| Formula | Symmetry | System | Functional | Remark | Result |
|---|---|---|---|---|---|
| Sc2NiPdIn4 | Amm2 | - | ML-r2SCAN | - | plasma energy 3.58 eV |
| a-As₀.₁₆Sb₀.₂₄Te₀.₃₁Se₀.₂₉ | - | - | ML-r²SCAN+rVV10 | a learned potential made the glass | formation energy -0.03 eV/atom |
| a-Y₀.₆₃Si₀.₃₃Ta₀.₀₄O₁.₇₀₅ | - | - | ML-r²SCAN+rVV10 | a learned potential made the glass | material density 4.57 g/cc |
| CuNSnZn | Pmmm, No. 47 | - | ML-r2SCAN | - | heat of formation 0.13 eV/atom |
| Cr₃KO₅ | C2/m, No. 12 | - | ML-r²SCAN+U and HSE06 | - | static εr 9.6 |
| CoLiN | Pnma, No. 62 | potassium-on-cobalt substitution (KCo) | ML-HSE06 | further charges may be stable | (+1/0) level relative to the valence band maximum 0.50 eV |
| In₂MgPt₄Y | R3̄m, No. 166 | - | ML-r2SCAN | - | plasma energy 5.70 eV |
| InAs/InAlSb (56.25% In) interface, coherently strained to (001)-oriented In₀.₃₇₅Al₀.₆₂₅As | - | - | ML-HSE06 + spin-orbit coupling | this method failed a lab check | conduction band discontinuity ΔEc (positive if higher in In₀.₅₆₂₅Al₀.₄₃₇₅Sb) 0.91 eV |
| Ga₂Pd₃Pt₂ | C2/m, No. 12 | - | ML-r2SCAN | - | shear elastic modulus 43.5 GPa |
| SnMo2O8 | C2/m | - | ML-r²SCAN+rVV10 | - | isotopically pure average lattice thermal conductivity at 300 K (r2SCAN, BTE) 4.5 W m⁻¹ K⁻¹ |
| a-Hf₀.₇Si₀.₂₅Sr₀.₀₅O₁.₉₅ | - | - | ML-r²SCAN+rVV10 | a learned potential made the glass | Young's modulus (Y) 117 GPa |
| Cl₄H₁₀MnO₈S₂ | P1̄, No. 2 | - | ML-r²SCAN+U+rVV10 | - | average electron effective mass 6.9 m₀ |
| tetragonal CdSnAs₂(100)/tetragonal Ba₂ZnN₂(101) interface, coincidence cell 3 | - | - | ML-r²SCAN+rVV10 | this method failed a lab check | work of separation 1.11 J/m2 |
| Ca2NdSbO6 | P21/c | (010) surface | an ML model of the study of adsorption in HSE06+D4 (starting from r²SCAN+rVV10's structures) | - | CO adsorption energy (HSE06+D4) -0.97 eV |
| NbO₄V | I4/m, No. 87 | - | ML-r2SCAN | - | average electron effective mass 2.9 m₀ |
| AsCd₂K₃O₆ (100) surface | C2/m, No. 12 | - | ML-r2SCAN | - | ionization potential 3.31 eV |
| P₃SbSn₂Zn₂ | C2, No. 5 | - | ML-r²SCAN+rVV10, without spin-orbit coupling, over all directions | - | average electron effective mass 0.084 m₀ |
| Cd₅Ge₁₀La₆Y₄ | R3m, No. 160 | - | ML-r2SCAN | - | shear elastic modulus 42.9 GPa |
| AlCr₂W₃ (101̄4) surface | R3̄m, No. 166 | - | ML-r2SCAN | - | surface formation energy 3.07 J/m2 |
| MgS₂Sc₄ (131) surface | Cmcm, No. 63 | - | ML-PBEsol | - | surface formation energy 1.12 J/m2 |
| Ag₆CaF₁₂ | P1, No. 1 | - | ML-r2SCAN | - | static εr 13.0 |
| a-Ge₀.₂Te₀.₂₉Se₀.₅₁ | - | - | ML-r²SCAN+rVV10 | a learned potential made the glass | material density 4.67 g/cc |
| bilayer Sr2CuO2Br2 | - | - | ML-r²SCAN+rVV10 | this method failed a lab check | work of separation 0.297 J/m2 |
| FeO₃P | R3m, No. 160 | - | ML-r2SCAN | - | static εr 8.5 |